A fitted model's guesses for known or invented materials (not simulated directly):

Compound; Symmetry; Method; V-number
monoclinic H1 Nd1 S2; P21/m; ML-r2SCAN shifted to the HSE06 gap; 15.5